Estimates from a network trained on simulations for materials that may not exist:

- Zr3Cu4Si2 on SiGe(110): ML-r²SCAN interfacial energy γ 0.61 J/m²